This document contains no calculations or measurements, only machine-learned estimates of what each named method would give. Some random noise has been added.

Next is a layer of Cr(110) on a substrate of A-type sesquioxide-type La2O3(0001) with B at 4.7 atoms per nm² sandwiched between them (remark: not checked against measurements), where ML-predicted r2SCAN puts the work of adhesion (energy per area to part the interface into relaxed surfaces, leaving the impurity where the energy is lower) at about 1.7 J/m².
For reference, the ML-predicted r2SCAN relaxed separation work for a layer of TiAl(101) on a substrate of La2SiO5(-101) (X1 oxyorthosilicate structure) with B at 11.7 atoms per nm² sandwiched between them (remark: not checked against measurements) is 0.72 J/m2.
As for V(110) on Ti5Si3(10-10) (Mn5Si3 structure) with 11.9 atoms/nm² of F where the two meet (remark: this method has passed no lab check, and failed one on pairs that react), the work of separation (relaxed, with the impurity staying on whichever surface gives the lower energy) with ML-predicted r2SCAN+rVV10 comes out at 0.6 J/m².
For a system consisting of the Al(001)/TiSi2(001) (C49 structure) interface with Zr at a dose of 3.2e14 cm^-2 (remark: not checked against measurements), the ML-predicted r2SCAN work of adhesion (energy per area to part the interface into relaxed surfaces, leaving the impurity where the energy is lower) is 2.7 J/m².
With ML-predicted r2SCAN+rVV10, the work of separation after relaxation for the Re(0001)/Mo2N(001) (anti-anatase structure) junction incorporating 12.2 atoms of Cl per square nanometre (remark: this method has passed no lab check, and failed one on pairs that react) is about 2.3 J/m².
The predicted relaxed work of separation (cost per unit area of detaching the film, with the impurity on the more favourable face) for a layer of Pd(001) on a substrate of B-ended CuAl2-type Mo2B(001) with an amount of Al equivalent to 0.67 ML sandwiched between them (remark: not checked against measurements), using ML-predicted r2SCAN, is 2.9 J/m2.
The work of separation after relaxation that ML-predicted r2SCAN assigns to anti-anatase-type Mo2N(100) covered first with H at a coverage of 0.43 ML and then with Bi(0001) (remark: not checked against measurements) is 0.73 J/m2.
Entry for TiAl(101)/Pd-ended delafossite-type PdCoO2(0001) with 5.8e14 C atoms per square centimetre between film and substrate (remark: not checked against measurements): ML-predicted r2SCAN work of separation (relaxed, with the impurity staying on whichever surface gives the lower energy) = 3.89 J/m2.
The short answer is that the ML-predicted r2SCAN+rVV10 work of separation (relaxed, with the impurity staying on whichever surface gives the lower energy) for a film of Tl(0001) on ζ-Fe2N-type Mo2C(110) with Cl at 0.45 monolayer coverage at the interface (remark: this method has passed no lab check, and failed one on pairs that react) is 0.8 J/m².
The ML-predicted r2SCAN data give the relaxed separation work for MoB2(10-14) (rhombohedral MoB2 structure) coated with Be(0001), with O at 4.3 atoms per nm² at the boundary (remark: not checked against measurements) as about 1.92 J/m2.
Question: For N-ended Ta2N(-12-11) (ε-Fe2N structure) covered first with S at 0.56 monolayer coverage and then with NiAl(110) (remark: not checked against measurements), what is the relaxed separation work in ML-predicted r2SCAN? Answer: 1.2 J/m2.
Question: For the RuAl(110)-on-Hf-ended orthorhombic perovskite-type SrHfO3(101) interface carrying an amount of B equivalent to 0.45 ML (remark: this method failed a lab check: a work of adhesion's change between two substrates), what is the relaxed separation work (lower of the values for leaving the impurity on the film or on the substrate) in ML-predicted r2SCAN+rVV10? Answer: 2.1 J/m2.
Modelling Mo(110) on Mo-ended SrMoO3(001) (cubic perovskite structure) with 9.6 atoms of H per square nanometre where the two meet (remark: this method has passed no lab check, and failed one on pairs that react) with ML-predicted r2SCAN+rVV10, one finds that the relaxed work of separation (cost per unit area of detaching the film, with the impurity on the more favourable face) is 1.6 J/m2.
Next is the Hf(0001)/Hf-ended aluminium diboride-type HfB2(0001) interface after the addition of 11.8 O atoms per square nanometre (remark: this method has passed no lab check, and failed one on pairs that react), where ML-predicted r2SCAN+rVV10 puts the relaxed work of separation (cost per unit area of detaching the film, with the impurity on the more favourable face) at 2.41 J/m².
ML-predicted r2SCAN+rVV10 predicts the relaxed separation energy per unit area for Mo-ended Mo3Si(110) (A15 structure) covered first with 6.0 atoms/nm² of B and then with TiN(001) (remark: this method has passed no lab check, and failed one on pairs that react) to be about 2.34 J/m².
The ML-predicted r2SCAN+rVV10 prediction for the work of separation of the Cu(111)/β-gallia-type Ga2O3(100) junction incorporating C at a coverage of 1/3 ML (remark: this method failed a lab check: a work of adhesion's change between two substrates) is 0.51 J/m².
When Ag(001)/cubic perovskite-type SrMoO3(110) with 0.19 ML of B between film and substrate (remark: this method has passed no lab check, and failed one on pairs that react) is treated with ML-predicted r2SCAN+rVV10, the relaxed separation work (lower of the values for leaving the impurity on the film or on the substrate) is about 1.17 J/m2.
